Sr4Ba2CO3F2 (P-3m1) by ML-r2SCAN+rVV10 -> me* 0.6 m0